# Estimates from a network trained on simulations for known or invented materials (not simulated directly)

When Ta2Zn3In in Fmmm is calculated with ML-r2SCAN, the reflectance (dip in reflectance) is 43.4 %.

When CaAuIn6 in P4/mmm is calculated with ML-r2SCAN, the reflectance (dip in reflectance) is 66.1 %.